InAgSeS (No. 9), indium-site manganese by ML-DFT-HSE06 (remark: further charges may be stable) => (0/−) CTL above the VBM 0.22 eV
Bi2TbO4Br (No. 123), bromine-site selenium by ML-DFT-HSE06 (remark: further charges may be stable; 4f levels left out) => (0/−) CTL above the VBM 1.03 eV
LaGaO3 (R-3c), N on O's site by ML-r2SCAN with HSE06 band edges (remark: further charges may be stable) => (0/−) CTL above the VBM 1.92 eV
CH3NdO7S (P41), Mg on S's site by ML-r2SCAN with HSE06 band edges (remark: further charges may be stable; 4f levels left out) => (0/−) CTL above the VBM 2.07 eV
SiAs4Te8 (F-43m), interstitial As by ML-DFT-HSE06 (remark: further charges may be stable) => (0/−) CTL above the VBM 0.58 eV
ScGa7N8 (Cm), Mg on Sc's site by ML-r2SCAN with HSE06 band edges (remark: further charges may be stable) => (0/−) CTL above the VBM 0.62 eV
ordered In0.5Ga0.5N (No. 26), gallium-site magnesium by ML-DFT-HSE06 (remark: further charges may be stable) => (0/−) CTL above the VBM 0.04 eV
langasite-type NbAl3Ca3Si2O14, hydrogen interstitial defect by ML-DFT-HSE06 (remark: further charges may be stable) => (0/−) CTL above the VBM 4.77 eV
BiAgFr2 (No. 63), bismuth-site germanium by ML-DFT-HSE06 (remark: further charges may be stable) => (0/−) CTL above the VBM 0.85 eV
PtSnS4 (No. 38), tin-site niobium by ML-r2SCAN+rVV10 with HSE06 band edges (remark: further charges may be stable) => (0/−) CTL above the VBM 1.71 eV
Ga2MgS4 (No. 82), sulfur-site selenium by ML-DFT-HSE06 (remark: further charges may be stable) => (0/−) CTL above the VBM 3.80 eV
AuCu2PSe4 (No. 121), gold vacancy defect by ML-r2SCAN+rVV10 with HSE06 band edges (remark: further charges may be stable) => (0/−) CTL above the VBM 0.00 eV
C16H6Se8Pb2 (No. 12), selenium vacancy defect by ML-DFT-HSE06 (remark: further charges may be stable) => (0/−) CTL above the VBM 1.39 eV
Bi2Se6O21 (No. 2), oxygen-site fluorine by ML-r2SCAN with HSE06 band edges (remark: further charges may be stable) => (0/−) CTL above the VBM 2.42 eV
BaZn2P2O8 (No. 14), oxygen-site nitrogen by ML-r2SCAN with HSE06 band edges (remark: further charges may be stable) => (0/−) CTL above the VBM 2.96 eV
SrCN2 (No. 166), strontium-site nickel by ML-DFT-HSE06 (remark: further charges may be stable) => (0/−) CTL above the VBM 2.72 eV
Ga2Sr3P4 (No. 15), phosphorus-site carbon by ML-DFT-HSE06 (remark: further charges may be stable) => (0/−) CTL above the VBM 0.25 eV
Al3CuLi4O8 (No. 166), oxygen interstitial by ML-DFT-HSE06 (remark: further charges may be stable) => (0/−) CTL above the VBM 2.62 eV
AlLaO3 (No. 167), aluminum-site magnesium by ML-DFT-HSE06 (remark: further charges may be stable) => (0/−) CTL above the VBM 0.27 eV
InAlN2 (Pmc21), Mg on In's site by ML-r2SCAN with HSE06 band edges (remark: further charges may be stable) => (0/−) CTL above the VBM 0.49 eV
WCaO3F2 (No. 11), fluorine vacancy defect by ML-DD-RSH-CAM (remark: further charges may be stable) => (0/−) CTL above the VBM 7.10 eV
Ag3AsS4 (Pmn21), Ge on As's site by ML-DFT-HSE06 (remark: further charges may be stable) => (0/−) CTL above the VBM 0.15 eV
ordered Ba0.25Sr0.75F2 (No. 221), strontium-site lithium by ML-DFT-HSE06 (remark: further charges may be stable) => (0/−) CTL above the VBM 1.33 eV
BiLa3O3 (No. 12), oxygen-site carbon by ML-DFT-HSE06 (remark: further charges may be stable) => (0/−) CTL above the VBM 0.00 eV
Ca4SiN4 (No. 14), silicon-site boron by ML-DFT-HSE06 (remark: further charges may be stable) => (0/−) CTL above the VBM 0.95 eV
CdBaF4 (No. 36), cadmium-site lithium by ML-DD-RSH-CAM (remark: further charges may be stable) => (0/−) CTL above the VBM 3.47 eV
AgAlO2 (P63/mmc), C on O's site by ML-DD-RSH-CAM (remark: further charges may be stable) => (0/−) CTL above the VBM 2.85 eV
Ag3TaO4 (C2/c), interstitial O by ML-DFT-HSE06 (remark: further charges may be stable) => (0/−) CTL above the VBM 0.95 eV
WS2 (No. 160), sulfur-site nitrogen by ML-DFT-HSE06 (remark: further charges may be stable) => (0/−) CTL above the VBM 0.10 eV
TaCaSbO6 (No. 33), tantalum vacancy defect by ML-r2SCAN with HSE06 band edges (remark: further charges may be stable) => (0/−) CTL above the VBM 2.05 eV
Zn2K3F7 (No. 139), fluorine-site oxygen by ML-DFT-HSE06 (remark: further charges may be stable) => (0/−) CTL above the VBM 3.02 eV
KLaSn3Se5 (R3m), Ni on K's site by ML-DFT-HSE06 (remark: further charges may be stable) => (0/−) CTL above the VBM 0.64 eV